Learned estimates of DFT results for real and hypothetical materials.

According to ML-r²SCAN, Mg₄Pd₂Cu [R-3m] has a shear modulus of 28.6 GPa.

According to ML-r²SCAN+rVV10, LaTm₃Ti₂S₁₀ [Pnma] has a bulk modulus of 90 GPa.

According to ML-r²SCAN, quasi-harmonic to first order, Mg8Hf3BiN2 [Amm2] has a mean linear thermal expansion at 300 K by r2SCAN of 13.8 10⁻⁶/K.

According to ML-HSE06 + spin-orbit coupling, the Hg₀.₀₆₂₅Zn₀.₉₃₇₅S₀.₈₇₅Se₀.₁₂₅–In₀.₀₆₂₅Al₀.₄₃₇₅Ga₀.₅As₀.₅P₀.₅ heterointerface (substrate: ZnS(110)) (remark: this method failed a lab check) has a hole barrier from the first layer into the second of -1.15 eV.

According to ML-r²SCAN, LiInY₄S₈ [F-43m] has an electron effective mass of 0.32 m_e.

At the ML-r²SCAN with hybrid band edges level, a-Ti₀.₆Zn₀.₄O₁.₃₇N₀.₁₅ deposited on GaN (remark: a learned potential made the glass; this method failed a lab check) shows an electron barrier of 0.75 eV.

At the ML-r²SCAN with HSE06 band edges level, Si-site Ti (TiSi) in copper zinc silicon sulfide [I-42m] (at the allowed chemical potentials that minimize its formation energy) (remark: further charges may be stable) shows a formation energy with Fermi level in mid gap of 0.77 eV.

According to ML-HSE, LaInN₂ [Pbca] has an estimated band gap of 2.28 eV.

According to ML-r²SCAN, the (310) surface of Rb3GeF7 [P4/mbm] has a surface energy of 0.28 J/m2.

At the ML-r²SCAN+rVV10 level, the CoAl(110)/Si-terminated Ti₃SiC₂(0001) interface (remark: this method failed a lab check) shows a work of separation of 3.70 J/m².

At the ML-r²SCAN with HSE06 band edges level, Ta-site W (WTa) in BaTaF₇ [Pa-3] (remark: further charges may be stable) shows a transition level above valence band (0/-1) of 6.25 eV.

According to ML-r²SCAN+rVV10, GaSiSe₃ [C2/m] (remark: without LO-TO splitting) has a highest zone-center phonon of 496 cm-1.

According to an ML model of a dielectric-dependent hybrid + spin-orbit coupling, BaSnO3/Y0.5Bi0.5ScO3 on K0.5Na0.5Ta0.5Nb0.5O3(001) (remark: this method failed a lab check) has a hole barrier from the first layer into the second of -1.71 eV.

At the ML-r²SCAN+rVV10 level, melt-quenched amorphous (In₂O₃)₀.₃₁₆(SnO₂)₀.₄₈₇(SiO₂)₀.₁₉₇ (remark: a learned potential made the glass) shows a density of 6.12 g/cm³.

At the ML-r²SCAN level, the CdBeS₂ (100) surface [Pmn2₁] shows a surface energy of 0.43 J/m2.

According to ML-r²SCAN, a PtAl₂ contact to AlN(0001) has an interface energy of 2.09 J/m².

At the ML-r²SCAN level, MgCuAl [Imma] shows a shear modulus of 63 GPa.

According to ML-r²SCAN, YSm₃O₄Te₂ [P4mm] (temperature: 300) has a mean lattice thermal conductivity with one isotope of each element at 300 K by the Boltzmann equation in r2SCAN of 5.6 W/(m K).

According to ML-r²SCAN with HSE06 band edges, an Ir₂P contact to Ge(100) (remark: this method failed a lab check) has an electron barrier of 0.56 eV.

According to an ML model of the study of adsorption in HSE06 (starting from r²SCAN's structures), the magnesium aluminate (12-38) surface [R-3m] has an adsorption energy of F by HSE06 of 0.74 eV.

According to ML-r²SCAN+rVV10, amorphous As7S71Te22 (remark: a learned potential made the glass) has a formation energy of 0.11 eV/atom.

At the ML-r²SCAN level, the Ca₂Tc₆Zn₇ (0001) surface [P31m] shows a work function of 2.92 eV.

According to ML-HSE, Al on Mg's site in MgS [Fm-3m] (remark: further charges may be stable) has a transition level above valence band (+1/0) of 3.59 eV.

At the ML-r²SCAN+rVV10 level, the CuAl₂(211) (I4/mcm)/Au(110) (Fm-3m) interface, fit 2 (remark: this method failed a lab check) shows a work of separation of 2.97 J/m².

According to an ML model of a dielectric-dependent hybrid + spin-orbit coupling, LaLuO3/Ba0.5Pb0.5HfO3 on BiAl0.75Sc0.25O3(001) (remark: this method failed a lab check) has a hole barrier from the first layer into the second of 0.05 eV.

At the ML-RPBE level, the (001) surface of Sr2YPbN [P4/mmm] shows an adsorption energy of H by RPBE of -0.40 eV.

According to ML-HSE, SiB₂As₄O₁₁ [C2] has an electronic permittivity of 2.80.

According to ML-r²SCAN, melt-quenched amorphous (SiO₂)₀.₈₅₁(SnO₂)₀.₁₂₃(Al₂O₃)₀.₀₂₆ (remark: a learned potential made the glass) has a static dielectric constant of 4.63.

According to ML-r²SCAN, ordered Ba₀.₂₅Sr₀.₅Ca₀.₂₅ [Pmm2] has a shear modulus of 6.1 GPa.

According to ML-r²SCAN+rVV10, Cs₂CdBr₃F [P-1] has a hole mass of 3.6 m_e.

At the ML model of a dielectric-dependent hybrid + spin-orbit coupling level, the β-Al₁.₂₅In₀.₂₅Ga₀.₅O₃–β-In₀.₂₅Al₀.₇₅GaO₃ heterointerface (substrate: β-Al₀.₂₅Ga₁.₇₅O₃(010)) (remark: this method failed a lab check) shows a hole barrier from the first layer into the second of -0.16 eV.

According to ML-r²SCAN, the barium ruthenate (10-1) surface [P2₁/m] (from the bulk band edges) has an ionization potential of 3.87 eV.